Sc8CuIn3 [P63mc] / ML-r2SCAN / interband imaginary permittivity ε″ at 0.5 eV: 42.8